Values estimated by a neural network

* AgY3Sb2S2 [P-4m2, No. 115], (001) facet: ML-RPBE RPBE-calculated adsorption energy E_ads for OH -0.18 eV